Estimated by a model fitted to DFT

monoclinic ZrO2 (P21/c), Si on Zr's site next to Zn on Zr's site by surrogate HSE06 => binding energy (positive if they attract) (Fermi level at mid-gap) 0.68 eV
cubic InP (F4̄3m), complex of Sb on the In site and Y on the In site by ML-predicted HSE06 => binding energy (positive if they attract) (between neutral defects) 0.05 eV
w-AlN, complex of Mn on the Al site and Zr on the Al site by surrogate HSE06 => binding energy (positive if they attract) (Mn_Al(-1) + Zr_Al(+1) → Mn_Al–Zr_Al(0)) 0.76 eV
zinc-blende GaAs (F-43m), Zn on Ga's site next to interstitial K by ML-predicted HSE06 => binding energy (positive if they attract) (between neutral defects) 1.77 eV
c-Si, complex of a substitutional As dopant and an interstitial Mn atom by ML-predicted HSE06 => binding energy (positive if they attract) (As_Si(+1) + Mn_i(0) + e⁻ → As_Si–Mn_i(0)) 0.36 eV
monoclinic HfO₂ (P2₁/c), complex of Sc on the Hf site and Te on the O site by ML-predicted HSE06 => binding energy (positive if they attract) (Sc_Hf(-1) + Te_O(+2) → Sc_Hf–Te_O(+1)) 1.21 eV
hexagonal La2O3 (P-3m1), S on O's site next to Sr on La's site by ML-estimated HSE06 => binding energy (positive if they attract) (S_O(+6) + Sr_La(-1) → S_O–Sr_La(+5)) 1.31 eV
monoclinic InGaZnO₄ (P2/m), complex of Na on the Zn site and P on the Ga site, alloy with ordered site occupancy by estimated HSE06 => binding energy (positive if they attract) (Fermi level at the valence band's top) 0.4 eV